Surrogate-model predictions

formula & symmetry & case & theory & remark & depth of the +2/+1 level below the CBM [eV] \\
\hline
α-quartz SiO2 & P3221 & S substituting for O and the F_O substitutional defect side by side & ML-HSE06 & shallow levels aren't counted & 7.29 \\